## MgGa$_3$P$_3$Pd$_9$Ru$_4$ (Cm, #8)
ML-DFT-r2SCAN results
bulk modulus: 179 GPa

## BaCuGaP$_2$ (Pmc2$_1$, #26)
ML-DFT-r2SCAN results
formation energy: -0.7 eV/atom

## Sr$_3$YAlO$_6$ (R$\bar{3}$c, #167), point defect V$_{Y}^{0}$, Y-rich chemical potentials
ML-DFT-r2SCAN results
formation energy: 12.3 eV

## glassy C$_{45}$Si$_{55}$ (2.719 g/cm3)
ML-r²SCAN+rVV10 results
remark: a learned potential made the glass
Young's modulus: 254 GPa

## Y(0001) on MgSiN2(100) (β-NaFeO2 structure)
ML-r²SCAN+rVV10 results
remark: this method failed a lab check
work of separation: 2.7 J/m²

## Li$_2$MnSiTe$_2$S$_2$ (C2, #5), point defect V$_{Te}$
ML-r²SCAN with HSE06 band edges results
remark: further charges may be stable
transition level above valence band (0/-1): 2.3 eV

## Re$_3$ZnIr$_2$ (P$\bar{6}$m2, #187)
ML-DFT-r2SCAN results
predicted band gap: 0.0 eV

## I4/mmm In (101)/Fm$\bar{3}$m ThGe (100) interface
ML-r²SCAN+rVV10 results
remark: this method failed a lab check
work of separation: 1.4 J/m²

## Tl(0001) on HfO2(210) (polar orthorhombic hafnia structure)
ML-r²SCAN+rVV10 results
remark: this method failed a lab check
work of separation: 0.7 J/m²

## (100)-oriented Ga$_5$Hf surface (Cmmm, #65)
ML-DFT-r2SCAN results
work function: 4.3 eV

## Ca$_2$NiGaO$_5$ (Ima2, #46)
ML-DFT-r2SCAN results
shear modulus: 66 GPa

## (102)-oriented Y$_3$BiO$_7$ surface (P$\bar{1}$, #2), from the bulk band edges
ML-DFT-r2SCAN results
ionization potential: 6.6 eV

## K$_2$Cr$_2$HAsO$_{10}$ (P3$_2$, #145)
ML-DFT-HSE06 results
electronic permittivity: 2.7

## Sr$_2$Na$_4$GeP$_3$ (P$\bar{4}$m2, #115)
ML-DFT-r2SCAN results
predicted band gap: 0.0 eV

## iridium (Ir) (Fm$\bar{3}$m, #225), dilute Co solute
ML-DFT-r2SCAN results
heat of solution from its element: 0.1 eV

## aluminum (Al), dilute Co solute
ML-DFT-r2SCAN results
heat of solution from its element: -0.7 eV

## Na$_8$PbSi$_6$O$_{18}$ (R$\bar{3}$m, #166)
ML-DFT-HSE06 results
electronic permittivity: 2.6

## EuPd$_7$O$_{12}$ (Im$\bar{3}$, #204)
ML-r²SCAN+U results
bulk modulus: 201 GPa

## La6Ni2Rh (P21/c)
ML-DFT-r2SCAN results
predicted band gap: 0.0 eV

## glassy 38.6Y$_2$O$_3$–36.8La$_2$O$_3$–24.6SiO$_2$ (mol%)
ML-DFT-HSE06 results
remark: a learned potential made the glass
predicted gap with tail states: 5.1 eV

## Cu$_5$Ge (Cmmm, #65)
ML-DFT-r2SCAN results
plasma frequency: 7.8 eV

## P6$_3$mc AlN (10$\bar{1}$0)/I$\bar{4}$2d CuGaSe$_2$ (110) interface
ML-r²SCAN+rVV10 results
remark: this method failed a lab check
work of separation: 1.2 J/m²

## Ni alloyed with Ti (T = 400 K)
ML-DFT-r2SCAN results
free energy of segregation to grain boundaries: -0.4 eV

## LiZn$_2$AlTe$_4$ (I$\bar{4}$2m, #121), point defect Ni$_{Li}$
ML-DFT-HSE06 results
remark: further charges may be stable
transition level above valence band (+1/0): 0.9 eV

## K2Zr8Mn3O21 (C2/m)
ML-r²SCAN+U results
formation energy: -3.2 eV/atom

## Ta9NbSeO3 (P4mm)
ML-r²SCAN+rVV10 results
formation energy: -1.1 eV/atom

## zirconium dioxide (ZrO$_2$) (Pnma, #62), (001) slab
ML-DFT-r2SCAN results
ionization potential: 7.5 eV

## glassy W$_{79}$N$_{13}$Hf$_8$
ML-DFT-r2SCAN results
remark: a learned potential made the glass; the modulus is about 15% above a fully relaxed glass's
Young's modulus: 221 GPa

## amorphous Hf50Si35Al15 oxynitride with 25% N
ML-r²SCAN with HSE06's shift results
remark: a learned potential made the glass; this method failed a lab check
predicted Tauc gap: 4.3 eV

## SrZnGaSi$_5$As$_2$ (P$\bar{3}$m1, #164)
ML-r²SCAN and r²SCAN+rVV10 results
static dielectric constant: 14

## glassy Ge$_{25}$Si$_{75}$
ML-r²SCAN+D3 results
remark: a learned potential made the glass
predicted gap without tail states: 1.7 eV

## Co (10$\bar{1}$0)/antimonene monolayer junction
ML-r²SCAN+rVV10 results
unrelaxed work of separation: 2.3 J/m²